Machine-learning estimates, not calculations

MgO (Fm-3m), Ag migration by the vacancy mechanism, rock-salt, on Mg's site, paired with a vacancy of Mg, charge -3 by surrogate r2SCAN -> migration barrier 1.93 eV
α-quartz GeO2, interstitial Pt diffusion, charge state +1 by surrogate HSE06 -> migration barrier 0.71 eV
BAs (F-43m), Y migration by the vacancy mechanism, zinc-blende, on B's site, paired with a vacancy of B, charge +3 by estimated HSE06 -> migration barrier 4 eV
bulk 2H-WS2, interstitial La diffusion, charge state +3 by ML-estimated HSE06 -> migration barrier 1.46 eV
rhombohedral YOF, vacancy-mediated W diffusion on the Y sublattice, charge state 0 by ML-estimated r2SCAN -> migration barrier 3.61 eV
orthorhombic NiSi, vacancy-mediated F diffusion on the Ni sublattice by ML-predicted r2SCAN -> migration barrier 2.07 eV
rutile SnO2, interstitial N diffusion, charge state +5 by ML-predicted r2SCAN -> migration barrier 0.96 eV
Y2O3 (Ia-3), W migration by the interstitial mechanism, bixbyite, charge +1 by ML-estimated r2SCAN -> migration barrier 2 eV
bixbyite Sc2O3, interstitial Pd diffusion, charge state +1 by estimated HSE06 -> migration barrier 1.21 eV
zinc-blende GaAs, vacancy-mediated F diffusion on the As sublattice, charge state -1 by surrogate r2SCAN -> migration barrier 2.54 eV
rock-salt TaC, vacancy-mediated Sr diffusion on the Ta sublattice by ML-predicted r2SCAN -> migration barrier 4.82 eV
4H-SiC, vacancy-mediated Ta diffusion on the Si sublattice, charge state +1 by estimated r2SCAN -> migration barrier 5.5 eV
bixbyite In2O3, vacancy-mediated C diffusion on the In sublattice, charge state -2 by estimated r2SCAN -> migration barrier 2.68 eV
zinc-blende ZnSe, interstitial Hf diffusion, charge state +4 by estimated HSE06 -> migration barrier 1.81 eV
hcp Ru, vacancy-mediated Cr diffusion on the Ru sublattice by ML-estimated r2SCAN -> migration barrier 2.15 eV
rutile TiO2, interstitial Ta diffusion, charge state +5 by ML-predicted r2SCAN -> migration barrier 1.29 eV
CoSi2 (Fm-3m), In migration by the vacancy mechanism, fluorite-type, on Si's site, paired with a vacancy of Si by ML-r2SCAN -> migration barrier 2.25 eV
zinc-blende GaP, vacancy-mediated Te diffusion on the P sublattice, charge state -2 by ML-predicted r2SCAN -> migration barrier 3.4 eV
bulk 2H-MoS2, interstitial vanadium diffusion, charge state +1 by surrogate r2SCAN -> migration barrier 1.07 eV
Y3Al5O12 (Ia-3d), Hf migration by the interstitial mechanism, garnet, charge +4 by estimated r2SCAN -> migration barrier 1.63 eV
AlN (P63mc), O migration by the interstitial mechanism, wurtzite, charge +2 by ML-r2SCAN -> migration barrier 2.33 eV
corundum Al2O3, vacancy-mediated Na diffusion on the Al sublattice, charge state -5 by estimated r2SCAN -> migration barrier 2.5 eV
diamond-cubic Si, vacancy-mediated N diffusion on the Si sublattice, charge state -2 by surrogate r2SCAN -> migration barrier 2.54 eV
YF3 (Pnma), Re migration by the interstitial mechanism, orthorhombic, charge +2 by estimated HSE06 -> migration barrier 2.05 eV